A fitted model's guesses for materials that may not exist

[ML-r²SCAN] amorphous SiO2/HfO2 with an oxide layer of 75% Ba and 25% Sn (remark: a learned potential made the glass; this method failed a lab check; the HfO2 is largely crystalline): threshold shift = -1.10 V
[ML-HSE] Cu3 F24 Hg3 S4 Sb4 (Fddd): estimated band gap = 3.1 eV